A fitted model's guesses for known or invented materials:

ML-r2SCAN+U+rVV10 predicts that the TcP₂O₇(001) surface [P2₁] has an ionisation energy of 8.03 eV.
ML-r²SCAN gives amorphous As91Ca9 oxynitride with 12% N (remark: a learned potential made the glass) a formation energy per atom (ΔE_f) of -1.74 eV atom⁻¹.
ML-HSE06 with spin–orbit coupling predicts that the In₀.₇₅Ga₀.₂₅As/GaP interface, (110) orientation, at the in-plane lattice constant of In₀.₁₈₇₅Al₀.₈₁₂₅As (remark: this method failed a lab check) has a valence band offset E_v(In₀.₇₅Ga₀.₂₅As) − E_v(GaP) of 0.50 eV.
ML-r²SCAN predicts that WRbSbO₆ [P4₁22] (remark: without LO-TO splitting) has a maximum zone-center phonon frequency (no LO-TO splitting) of 935 cm^-1.
ML-r²SCAN predicts that dilute-limit Sr incorporation in Ti [P6₃/mmc] has an enthalpy of solution from the pure element of 3.34 eV.
ML-r2SCAN+rVV10 gives monolayer PtS₂/Pd(111) a work of adhesion W_adh for rigid separation of 1.75 J/m2.
ML-r2SCAN+rVV10 gives a-AlSiBOxNy (Al:Si:B = 54:29:17, O:N = 50:50) (remark: a learned potential made the glass) a formation energy per atom (E_form) of -2.04 eV atom⁻¹.
ML-r2SCAN with HSE06 band edges predicts that N on F's site in AlF3 [R-3c] (remark: further charges may be stable) has a (0/-) defect level above the top of the valence band of 5.95 eV.
ML-r²SCAN predicts that intermetallic Ni₂MgAu [Fm3̄m] has an intraband plasma frequency of 5.16 eV.
ML-r²SCAN predicts that Lu3SnBr2 [P-3m1] has a ΔE_f of -1.12 eV atom⁻¹.
ML-r²SCAN gives PdAu2Zn7 [P3m1] a bulk modulus B_0 of 114 GPa.
ML-r²SCAN gives ScSr₂O₃Cl [P4/nmm] a static dielectric constant ε_0 of 18.4.
ML-r²SCAN predicts that W₃Mg₂ThHf₂O₁₄ [P2₁/c] has a m_h of 7.4 m₀.
ML-r2SCAN+rVV10 with HSE06 band edges gives Ba₂HfS₄(001) with a cubic C(111) overlayer a valence band offset E_v(C) − E_v(Ba₂HfS₄) of 0.53 eV.
ML-HSE predicts that Cs₂TlSn₂Br₇ (cesium thallium tin bromide) [I4/mmm] has an estimated band gap E_g of 1.38 eV.
ML-r²SCAN predicts that Lu₄Ti₃O₁₂ (lutetium titanium oxide) [P1] has a high-frequency dielectric constant ε_∞ (r2SCAN) of 4.86.
ML-r²SCAN gives Ni₃LuNO₁₀ [C222₁] a m_e* of 5.4 m₀.
ML-r²SCAN gives a dilute Sb solute in Fe [Pm-3n] an enthalpy of solution from the pure element of 0.58 eV.
ML-r²SCAN gives Sc in Ni at 750 K a ΔG_seg (bulk → GB) of -0.91 eV.
ML-r²SCAN predicts that a crystalline AlMo gate on amorphous ZrO₂, interfacial oxygen 2 nm⁻² (remark: a learned potential made the glass; this method failed a lab check) has an effective work function of 3.84 eV.
ML-r2SCAN with HSE06 band edges gives a Mo₃P/ZnO(0001̄) Schottky junction (remark: this method failed a lab check) a Schottky barrier height for electrons of 0.02 eV.
ML-HSE predicts that the (001) face of Dy₂O₃ (dysprosium oxide) [Pnma] (from the bulk band edges) (remark: 4f levels left out) has an ionisation energy of 6.38 eV.
ML-r2SCAN+rVV10 with HSE06 band edges gives the TaP(001)/YPtSb(110) contact, fit 3 (remark: this method failed a lab check) a Schottky barrier height for electrons of 0.71 eV.
ML-r²SCAN predicts that intermetallic TaNiAuCu [I4̄m2] has a shear modulus of 59 GPa.
ML-r²SCAN predicts that Pd₂MoAg₆ReZn₂ [P4/mmm] has an electron-phonon resistivity at 300 K of 13.8 micro-ohm cm.
ML-r²SCAN predicts that Sc₅C (scandium carbide) [R3̄m] has an estimated band gap E_g of 0.00 eV.
ML-r²SCAN predicts that the NdBO₃(101) surface [Pnma] (remark: 4f levels left out) has an ionisation energy of 5.77 eV.
ML-RPBE gives the (11-20) surface of Nb2PdS6 [P-3m1] a CH₃ adsorption energy using the revised PBE functional of Hammer, Hansen and Nørskov of 0.45 eV.
ML-r²SCAN gives Pd₆As₂Se [C2/m] an estimated band gap E_g of 0.00 eV.
ML-r²SCAN predicts that a NbAu₂/AlGaN₂(0001) Schottky junction has a specific interface energy γ_i of 1.45 J/m2.
an ML model of the study of adsorption in HSE06 (starting from r2SCAN+rVV10's structures) gives the (110) face of CaNiSnO₄ (calcium nickel tin oxide) [Imma] a DFT-HSE06 adsorption energy of atomic oxygen of 2.74 eV.
ML-HSE predicts that a native N interstitial (Nᵢ) in YScCr₂N₆ (yttrium scandium chromium nitride) [C2] (remark: further charges may be stable) has a (0/-) defect level above the top of the valence band of 1.53 eV.